Machine-learning estimates, not calculations

[estimated r2SCAN+rVV10] P42/mnm MgF2(100) on I-42d AgAlSe2(101): W_sep = 0.37 J/m²
[estimated r2SCAN+rVV10] Sn(100) [I4₁/amd] grown on In(101) [I4/mmm]: W_sep = 1.04 J/m²
[estimated r2SCAN+rVV10] WSi₂(101) [I4/mmm] grown on Gd₂O₃(110) [Ia-3] (remark: this method failed a lab check: work of separation): W_sep = 1.47 J/m²
[estimated r2SCAN+rVV10] interface between Rh(111) and InTaO₄(−111) (wolframite structure) (remark: this method failed a lab check: a work of adhesion's change between two substrates): W_sep = 1.47 J/m²
[estimated r2SCAN+rVV10] Fm-3m Ca(111) on I-42d CuInSe2(101) (remark: this method failed a lab check: work of separation): W_sep = 1.97 J/m²
[estimated r2SCAN+rVV10] Se(10-10) [P3₁21] grown on InF₃(01-12) [R-3c]: W_sep = 0.41 J/m²
[estimated r2SCAN+rVV10] GeTe(100) [Fm-3m] grown on ZnTe(110) [F-43m]: W_sep = 0.39 J/m²
[estimated r2SCAN+rVV10] HgPo(100) [Fm-3m] grown on ScB₂(10-11) [P6/mmm]: W_sep = 1.81 J/m²
[estimated r2SCAN+rVV10] KHoS₂(0001) [R-3m] grown on BaMg₂As₂(0001) [P-3m1]: W_sep = 0.3 J/m²
[estimated r2SCAN+rVV10] ZrC(100) [Fm-3m] grown on Fe₂B(001) [I4/mcm]: W_sep = 3.64 J/m²
[estimated r2SCAN+rVV10] AgAlSe₂(110) [I-42d] grown on CuInS₂(101) [I-42d]: W_sep = 0.59 J/m²
[estimated r2SCAN+rVV10] Co(111) [Fm-3m] grown on TiN(100) [Fm-3m]: W_sep = 2.48 J/m²